Estimated by a model fitted to DFT

crystal  functional  remark  result
tetragonal CuAl2(110) grown on cubic Ir(111)  ML-r2SCAN+rVV10  -  interface separation energy 5.01 J/m2
cubic Al(111) grown on rhombohedral KSmS2(10-14)  ML-r2SCAN+rVV10  this method failed a lab check: work of separation  interface separation energy 0.66 J/m2
TaN(11-20) (P-6m2) grown on orthorhombic V2C(010)  ML-r2SCAN+rVV10  -  interface separation energy 5.11 J/m2
Sc(0001)–rhenium diboride-structured ReB2(10−10) interface  ML-r2SCAN+rVV10  this method has passed no lab check, and failed one on pairs that react  work of interfacial separation per unit area 5 J/m2
tetragonal TaRu(101) grown on rhombohedral Ti8C5(01-12)  ML-r2SCAN+rVV10  -  interface separation energy 4.02 J/m2
tetragonal Ti5Te4(100) grown on trigonal Cs2PtC2(10-10)  ML-r2SCAN+rVV10  this method failed a lab check: work of separation  interface separation energy 0.31 J/m2
cubic TmIn3(110) grown on cubic Na2S(110)  ML-r2SCAN+rVV10  this method failed a lab check: work of separation  interface separation energy 1.16 J/m2
cubic RbGeI3(110) grown on cubic ZnCr2O4(110)  ML-r2SCAN+rVV10  -  interface separation energy 0.67 J/m2
tetragonal Hf2Si(211) grown on cubic Na(110)  ML-r2SCAN+rVV10  -  interface separation energy 1.16 J/m2
hexagonal CoSn(0001) grown on rhombohedral MnTiO3(0001)  ML-r2SCAN+rVV10  this method failed a lab check: work of separation  interface separation energy 1.54 J/m2
I41/amd Sn(110) on Fdd2 Ba3P4(010)  ML-r2SCAN+rVV10  this method failed a lab check: work of separation  interface separation energy 0.87 J/m2
orthorhombic Ni3B(010) grown on tetragonal WSi2(110)  ML-r2SCAN+rVV10  -  interface separation energy 5.02 J/m2
orthorhombic Co2Si(101) grown on hexagonal Li3P(10-10)  ML-r2SCAN+rVV10  this method failed a lab check: work of separation  interface separation energy 1.81 J/m2
I4/mmm TaNi2(001) on P42/mnm TiO2(100)  ML-r2SCAN+rVV10  this method failed a lab check: work of separation  interface separation energy 1.45 J/m2
P-3m1 Li2CeP2(0001) on P63/mmc Li3P(0001)  ML-r2SCAN+rVV10  -  interface separation energy 1.09 J/m2
trigonal IrGe4(10-11) grown on monoclinic LuNbO4(110)  ML-r2SCAN+rVV10  this method failed a lab check: work of separation  interface separation energy 0.94 J/m2